# Machine-learning estimates for materials that may not exist (not simulated directly)

ML-HSE06 + spin-orbit coupling predicts that the HgMgS (Hg fraction 0.1875)–InAlAs (In fraction 0.6875) heterointerface, strained to AlP (110) (remark: this method failed a lab check) has a valence band offset Ev(first layer) − Ev(second layer) of -2.1 eV. ML-HSE06 + spin-orbit coupling predicts that the AlSb–AlGaSb (Al fraction 0.0625) heterointerface, strained to AlAs₀.₁₂₅Sb₀.₈₇₅ (001) (remark: this method failed a lab check) has a valence band offset Ev(first layer) − Ev(second layer) of -0.4 eV. ML-HSE06 + spin-orbit coupling gives the ZnCdSe (Zn fraction 0.5)–InP heterointerface, strained to InP (001) (remark: this method failed a lab check) a valence band offset Ev(first layer) − Ev(second layer) of -0.4 eV. ML-HSE06 + spin-orbit coupling predicts that AlAs/Ge0.9375Sn0.0625 on Si0.46875Ge0.53125(110) (remark: this method failed a lab check) has a valence band offset Ev(first layer) − Ev(second layer) of -1.4 eV. ML-HSE06 + spin-orbit coupling gives the InAsSb (Sb fraction 0.0625)–InAlAs (In fraction 0.75) heterointerface, strained to InP (001) (remark: this method failed a lab check) a valence band offset Ev(first layer) − Ev(second layer) of 0.3 eV. ML-HSE06 + spin-orbit coupling gives the InGaAs (In fraction 0.3125)–In₀.₃₇₅Al₀.₅Ga₀.₁₂₅As heterointerface, strained to GaAs (001) (remark: this method failed a lab check) a valence band offset Ev(first layer) − Ev(second layer) of 0.3 eV. ML-HSE06 + spin-orbit coupling gives the In₀.₅Al₀.₁₈₇₅Ga₀.₃₁₂₅As–InP heterointerface, strained to In₀.₄₃₇₅Ga₀.₅₆₂₅As (001) (remark: this method failed a lab check) a valence band offset Ev(first layer) − Ev(second layer) of 0.3 eV. ML-HSE06 + spin-orbit coupling predicts that the Si₀.₁₈₇₅Ge₀.₆₈₇₅Sn₀.₁₂₅–Si₀.₇₁₈₇₅Ge₀.₂₅Sn₀.₀₃₁₂₅ heterointerface, strained to Si₀.₇₅Ge₀.₂₅ (001) (remark: this method failed a lab check) has a valence band offset Ev(first layer) − Ev(second layer) of 0.8 eV. ML-HSE06 + spin-orbit coupling gives the InGaAs (In fraction 0.25)–InAlAs (In fraction 0.25) heterointerface, strained to InP (001) (remark: this method failed a lab check) a valence band offset Ev(first layer) − Ev(second layer) of 0.4 eV. ML-HSE06 + spin-orbit coupling gives In0.5Al0.5As0.9375Sb0.0625/InAs0.4375P0.5625 on InP(001) (remark: this method failed a lab check) a valence band offset Ev(first layer) − Ev(second layer) of 0.0 eV. ML-HSE06 + spin-orbit coupling gives In0.125Ga0.875As/In0.0625Al0.9375P on In0.0625Ga0.9375P(001) (remark: this method failed a lab check) a valence band offset Ev(first layer) − Ev(second layer) of 1.3 eV. ML-HSE06 + spin-orbit coupling predicts that the InGaAs (In fraction 0.0625)–Hg₀.₅Zn₀.₃₇₅Mg₀.₁₂₅S heterointerface, strained to GaAs (001) (remark: this method failed a lab check) has a valence band offset Ev(first layer) − Ev(second layer) of 1.1 eV. ML-HSE06 + spin-orbit coupling gives the In₀.₅Ga₀.₅As₀.₈₁₂₅P₀.₁₈₇₅–In₀.₁₂₅Al₀.₁₈₇₅Ga₀.₆₈₇₅As₀.₅₆₂₅Sb₀.₄₃₇₅ heterointerface, strained to GaAs (001) (remark: this method failed a lab check) a valence band offset Ev(first layer) − Ev(second layer) of -0.5 eV. ML-HSE06 + spin-orbit coupling gives the MgS–GaAsP (P fraction 0.8125) heterointerface, strained to GaAs (001) (remark: this method failed a lab check) a valence band offset Ev(first layer) − Ev(second layer) of -2.2 eV. ML-HSE06 + spin-orbit coupling gives the GaAs₀.₆₂₅P₀.₁₈₇₅Sb₀.₁₈₇₅–Hg₀.₁₈₇₅Zn₀.₈₁₂₅S₀.₅Se₀.₅ heterointerface, strained to ZnS₀.₃₇₅Te₀.₆₂₅ (110) (remark: this method failed a lab check) a valence band offset Ev(first layer) − Ev(second layer) of 1.1 eV. ML-HSE06 + spin-orbit coupling predicts that Al0.25Ga0.75N/ZnO on GaN(10−10) (remark: this method failed a lab check) has a valence band offset Ev(first layer) − Ev(second layer) of -0.2 eV.